| Formula | Space group | System | Method | Remark | Result |
|---|---|---|---|---|---|
| (1-10) DyRb3S6Sc2Te2 surface | P-1 | - | ML-r2SCAN+rVV10 | 4f levels left out | ionization energy 4.14 eV |
| a-SiO2/AlLu interface | - | - | ML-DFT-r2SCAN | a learned potential made the glass; this method failed a lab check | effective work function 3.43 eV |
| P12Pu | Fm-3m | - | ML-DFT-r2SCAN | - | bulk elastic modulus 59 GPa |
| Ir4TaTi5 | P4/mmm | - | ML-DFT-r2SCAN | - | intraband plasma frequency 4.35 eV |
| rhombohedral Al6Ge5(10-11) on tetragonal Ba2ZrO4(001) | - | - | ML-r2SCAN+rVV10 | this method failed a lab check | work of interfacial separation 1.39 J/m² |
| AgPd3Zn | C2/m | - | ML-DFT-PBEsol | - | room-temperature resistivity 4.9 uOhm cm |
| amorphous W41B41Si18 | - | - | ML-DFT-r2SCAN | a learned potential made the glass; the modulus is about 15% above a fully relaxed glass's | Young's modulus 253 GPa |
| tellurium(IV) oxide | Fdd2 | Mn(Te) | ML-r2SCAN with HSE06 band edges | further charges may be stable | (+/0) defect level above the top of the valence band 0.78 eV |
| InAs/In0.3125Al0.6875As on GaAs(001) | - | - | ML-HSE06 + spin-orbit coupling | this method failed a lab check | conduction band offset ΔE_c (positive if lower in InAs) 0.89 eV |
| non-crystalline AsSbSeS (atomic ratio As:Sb:Se:S = 46:9:29:16) | - | - | an ML model of a learned potential | - | specific mass 4.18 g/cm^3 |
| tetragonal Ti5Se4(100)/4H SiC(11-20) contact | - | - | ML-r2SCAN+rVV10 with HSE06 band edges | this method failed a lab check | φ_Bn 1.48 eV |
| CuS2Sb | Pnma | Cu(i), optimal growth conditions for forming the defect | ML-r2SCAN+rVV10 with HSE06 band edges | further charges may be stable | defect formation energy with E_F halfway between the VBM and CBM 1.04 eV |
| (100) NiScY surface | Pnma | - | ML-DFT-r2SCAN | - | work function 2.77 eV |
| Pm-3m CoAl(110) on Fm-3m CaTe(100) | - | - | ML-r2SCAN+rVV10 | this method failed a lab check | work of interfacial separation 1.06 J/m² |
| As4Ba4Ti | P4_2/nmc | paired Ti-on-As and As-on-Ti antisites, charge: 0 | ML-r2SCAN+rVV10 | - | formation energy of a pair of neighbouring anti-site defects 4.10 eV |
| (101) Ca4MnMo3O12 surface | P4/mmm | - | ML-DFT-r2SCAN | - | specific surface energy 1.22 J/m² |
| TiN(001)/TiO2-ended SrTiO3(001) | - | - | ML-r2SCAN+rVV10 with HSE06 band edges | - | φ_Bn -0.02 eV |
| Cs2K4Sn3Zn3 | Pmm2 | - | ML-r2SCAN+rVV10 | - | estimated band gap 0.27 eV |
| Fm-3m Pd(111) on R-3c GaF3(10-14) | - | - | ML-r2SCAN+rVV10 | this method failed a lab check | work of interfacial separation 0.86 J/m² |
| AuC8InLi2N16Sr4 | R3 | - | ML-DFT-r2SCAN | - | static relative permittivity 10.0 |
| Sn2MnGe2O7 | P-421m | (100) surface, from the bulk band edges | ML-r2SCAN+U | - | ionization energy 5.97 eV |
| monoclinic XeF4(11-1) on cubic GaAs(111)A, fit 2 | - | - | ML-r2SCAN+rVV10 with HSE06 band edges | - | valence band offset ΔE_v (positive if lower in GaAs) -2.14 eV |
| S4SeSnZn2 | P-1 | - | ML-DFT-r2SCAN | - | average lattice thermal conductivity κ_L at 300 K without isotope scattering (Boltzmann transport equation, r2SCAN) 3.7 W/(m·K) |
| Br15KSe8Sr3 | P1 | - | ML-r2SCAN+rVV10 | - | hole effective mass 5.4 m_0 |